Surrogate-model predictions for possibly hypothetical materials

ML-HSE06+SOC run on In0.75Ga0.25As0.9375Sb0.0625/In0.375Al0.625Sb on AlAs0.375Sb0.625(001) (remark: this method failed a lab check) finished: Ec(second layer) - Ec(first layer) = 1.14 eV
ML-HSE06+SOC run on InP0.0625As0.9375/Hg0.5625Zn0.4375Se0.6875Te0.3125 interface grown on InP(001) (remark: this method failed a lab check) finished: Ec(second layer) - Ec(first layer) = -0.07 eV
ML-HSE06+SOC run on Al0.3125Ga0.6875Sb/AlAs0.3125Sb0.6875 on GaSb(110) (remark: this method failed a lab check) finished: Ec(second layer) - Ec(first layer) = 0.06 eV
ML-HSE06+SOC run on Ga0.625In0.375As/AlAs interface grown on InAs0.4375P0.5625(110) (remark: this method failed a lab check) finished: Ec(second layer) - Ec(first layer) = 0.86 eV
ML-HSE06+SOC run on GaAs/In0.5625Al0.4375As0.9375P0.0625 interface grown on InP(001) (remark: this method failed a lab check) finished: Ec(second layer) - Ec(first layer) = 0.23 eV
ML-HSE06+SOC run on In0.9375Ga0.0625As/Al0.0625Ga0.9375As0.5Sb0.5 on In0.75Al0.25As(001) (remark: this method failed a lab check) finished: Ec(second layer) - Ec(first layer) = 0.60 eV
ML-HSE06+SOC run on Ga0.25In0.75As/InP interface grown on GaP0.1875Sb0.8125(001) (remark: this method failed a lab check) finished: Ec(second layer) - Ec(first layer) = 0.44 eV
ML-HSE06+SOC run on In0.375Al0.0625Ga0.5625As/Al0.5625Ga0.4375As0.375Sb0.625 interface grown on InP(001) (remark: this method failed a lab check) finished: Ec(second layer) - Ec(first layer) = 0.94 eV
ML-HSE06+SOC run on GaAs0.5625Sb0.4375/In0.9375Al0.0625As0.625P0.375 on InP(001) (remark: this method failed a lab check) finished: Ec(second layer) - Ec(first layer) = -0.32 eV
ML-HSE06+SOC run on In0.375Ga0.625As0.625P0.375/Al0.8125Ga0.1875As0.25Sb0.75 on In0.6875Al0.3125P(001) (remark: this method failed a lab check) finished: Ec(second layer) - Ec(first layer) = 0.41 eV
ML-HSE06+SOC run on Al0.3125In0.6875Sb/Al0.5In0.5Sb interface grown on In0.125Al0.875Sb(001) (remark: this method failed a lab check) finished: Ec(second layer) - Ec(first layer) = 0.22 eV
ML-HSE06+SOC run on Hg0.3125Zn0.625Cd0.0625S0.625Se0.375/Hg0.0625Mg0.9375S on InP(110) (remark: this method failed a lab check) finished: Ec(second layer) - Ec(first layer) = 1.03 eV
ML-HSE06+SOC run on In0.125Ga0.875P0.9375Sb0.0625/Ge0.9375Si0.0625 interface grown on Si(110) (remark: this method failed a lab check) finished: Ec(second layer) - Ec(first layer) = -0.25 eV
ML-HSE06+SOC run on Ge/Si0.78125Ge0.21875 on Si0.53125Ge0.46875(110) (remark: this method failed a lab check) finished: Ec(second layer) - Ec(first layer) = -0.26 eV
ML-HSE06+SOC run on Al0.8125In0.1875Sb/InSb interface grown on In0.375Al0.625Sb(001) (remark: this method failed a lab check) finished: Ec(second layer) - Ec(first layer) = -0.77 eV
ML-HSE06+SOC run on Mg0.5625Zn0.4375Se/In0.75Al0.25As0.6875Sb0.3125 interface grown on InP0.6875Sb0.3125(001) (remark: this method failed a lab check) finished: Ec(second layer) - Ec(first layer) = -0.55 eV